# Estimates from a network trained on simulations for possibly hypothetical materials

Mg2Te3As4PW2Se2(20-1) (C2) | ML-r²SCAN | ionization potential: 4.92 eV